Ni3Mo2Ga18 [Fd-3m], Ga–Ni exchange defect, charge: 0 by ML-r²SCAN => formation energy of a pair of neighbouring anti-site defects 1.50 eV
Ta3Cu [Pm-3n], Ta and Cu on each other's sites, charge: 0 by ML-r²SCAN => formation energy of a pair of neighbouring anti-site defects 0.53 eV